* triclinic Te<sub>2</sub>O<sub>3</sub>F<sub>2</sub> (space group P-1, No. 2), substitutional C impurity at the O site (C<sub>O</sub>): ML-r²SCAN+rVV10 with HSE06 band edges (remark: further charges may be stable) transition level ε(+/0) measured from the VBM 2.40 eV
* monoclinic thallium gallium oxide (Tl<sub>2</sub>Ga<sub>4</sub>O<sub>9</sub>) (space group P2<sub>1</sub>/c, No. 14), substitutional N impurity at the O site (N<sub>O</sub>): ML-HSE06 (remark: further charges may be stable) transition level ε(+/0) measured from the VBM 1.19 eV
* monoclinic gadolinium magnesium oxide (Gd<sub>2</sub>MgO<sub>4</sub>) (space group P2<sub>1</sub>/m, No. 11), (100)-oriented surface, from the bulk band edges: ML-HSE06 VBM depth below vacuum 6.14 eV
* orthorhombic Mg<sub>2</sub>Be<sub>16</sub>P<sub>6</sub>Se<sub>9</sub> (space group F222, No. 22): ML-GW (G0W0 from r²SCAN) predicted band gap E<sub>g</sub> 2.90 eV